crystal	symmetry	functional	optical dielectric constant (real part, 633 nm)
Ti4V2Si3C3	C2/c	ML-r2SCAN	3.8
ScCoIrAl	F4̄3m	ML-r2SCAN	-0.5
PtTi₂Co₂	Cmc2₁	ML-r2SCAN	9.9
NbCu	Pm-3m	ML-r2SCAN	-5.0
Ir₃Ga₂S₂	R3̄m	ML-r2SCAN	5.8
BaMoSb	I4₁md	ML-r2SCAN+rVV10	8.9
Y2RuAg2	Cm	ML-r2SCAN	-1.5
NbW₄Ir₅	P4/mmm	ML-r2SCAN	9.2
Sc₄Au₃Al	R3̄m	ML-r2SCAN+rVV10	1.3
Ni₂Sb₄Mo₂IrSe₆	P3̄1m	ML-r2SCAN+rVV10	14.3
Li₂YPd₂	P4/mmm	ML-r2SCAN	-6.9
SrCo₄Ir₆	I4̄2m	ML-r2SCAN	-7.5
Ta₄WMn	P4/mmm	ML-r2SCAN	3.7
Ba₄Sr₂Cu₂Pd₄Au₃	Pma2	ML-r2SCAN	0.2
Ti2V4Ge3C3	P4/nbm	ML-r2SCAN	1.3
IrTaRh	P4/nmm	ML-r2SCAN	12.4
Sc₆IrSb₂	P6̄2m	ML-r2SCAN	0.7
VFeC₂	P6₃/mmc	ML-r2SCAN	5.5
Ti₄Rh₁₅Bi	P4/mmm	ML-r2SCAN	-0.2
Tb5Ga3	I4/mcm	ML-r2SCAN	-3.2
SnSe	P6₃/mmc	ML-r2SCAN+rVV10	21.7
Sc₉VCr₃Pd₃Ru₄	P6̄m2	ML-r2SCAN	0.0
Pr₂YSi₈Ni₁₂Rh₃	P4mm	ML-r2SCAN	-1.5
Pu2Pt2Sn	P4/mbm	ML-r2SCAN	-1.2
LaPtSn	Pnma	ML-r2SCAN	3.6
BaRuRhP₂	I4̄m2	ML-r2SCAN	5.4
Ca₂YN₂	R3̄m	ML-r2SCAN+rVV10	4.8
Ca5Al8FeCu6	I4/mmm	ML-r2SCAN	-7.3
NbAl₃	C2/m	ML-r2SCAN	21.4
Ta₄Nb₃Ag	Pmmm	ML-r2SCAN	-9.2
SrNiCuGa₂	I4̄m2	ML-r2SCAN	-6.2
Pd₇SnGe₂	I4/mmm	ML-r2SCAN	-6.1